Approximate values from a learned model for known or invented materials (not simulated directly):

With ML-r²SCAN, we obtain for ZrTi4Sn3O16 (Pc) an average LTC at 300 K excluding isotope scattering, from r2SCAN Boltzmann transport calculations of 4.9 W/m-K.